Estimated by a model fitted to DFT

Pm-3m BaSnO$_3$(110) covered by Pm-3m PdCu$_3$(110) / ML-r2SCAN+rVV10 (remark: this method failed a lab check: work of separation) / work of separation 1.6 J/m²